Values estimated by a neural network for real and hypothetical materials

[ML-DFT (r2SCAN)] glassy Si0.58Al0.27Ta0.15O1.03N0.61 (remark: a learned potential made the glass): predicted bandgap with tail states = 2.66 eV
[ML-DFT (r2SCAN)] amorphous Mg57Ga39Al2Ti2 oxide (remark: a learned potential made the glass): predicted bandgap with tail states = 3.25 eV
[ML-hybrid DFT (HSE06)] glassy La0.48Si0.41Y0.11O1.51N0.13 (remark: a learned potential made the glass): predicted bandgap with tail states = 4.87 eV
[ML-hybrid DFT (HSE06)] amorphous Ti50Si37La13 oxide (remark: a learned potential made the glass): predicted bandgap with tail states = 4.42 eV
[ML-hybrid DFT (HSE06)] glassy Ga11Ge28Se19S42 (at.%) (remark: a learned potential made the glass): predicted band gap (tail states excluded) = 2.52 eV
[ML-hybrid DFT (HSE06)] glassy Si16As21Sb30Se33 (at.%) (remark: a learned potential made the glass): predicted band gap (tail states excluded) = 1.72 eV
[ML-r2SCAN+D3] amorphous Y10S90 (remark: a learned potential made the glass): predicted band gap (tail states excluded) = 2.10 eV
[ML-r2SCAN+D3] glassy Ge16Sb21Te15Se48 (at.%) (remark: a learned potential made the glass): predicted band gap (tail states excluded) = 1.47 eV
[ML-DFT (r2SCAN)] glassy (GeO2)0.907(Y2O3)0.093 (remark: a learned potential made the glass): predicted bandgap with tail states = 3.65 eV
[ML-hybrid DFT (HSE06)] glassy Ga30Si15Te55 (at.%) (remark: a learned potential made the glass): predicted band gap (tail states excluded) = 1.78 eV
[ML-hybrid DFT (HSE06)] glassy Y0.53Bi0.36Ta0.11O1.09N0.34 (remark: a learned potential made the glass): predicted bandgap with tail states = 3.07 eV
[ML-DFT (r2SCAN)] Mg₃₁.₉Sr₂₂.₂O₂₉.₄N₁₆.₅ glass (remark: a learned potential made the glass): predicted bandgap with tail states = 1.87 eV
[ML-hybrid DFT (HSE06)] glassy (SiO2)0.681(TiO2)0.255(Ta2O5)0.064 (remark: a learned potential made the glass): predicted bandgap with tail states = 4.82 eV
[ML-DFT (r2SCAN)] glassy (GeO2)0.767(Al2O3)0.163(TiO2)0.07 (remark: a learned potential made the glass): predicted bandgap with tail states = 3.53 eV
[ML-r2SCAN+D3] glassy Ge9As28Se63 (at.%) (remark: a learned potential made the glass): predicted band gap (tail states excluded) = 1.77 eV
[ML-r2SCAN+D3] glassy Ge33Si15Se27S25 (at.%) (remark: a learned potential made the glass): predicted band gap (tail states excluded) = 1.73 eV